{"formula": "KSF5", "sg": "Pnma", "xc": "ML-DD-r2SCANH with spin-orbit coupling", "predicted band gap [eV]": 9.97}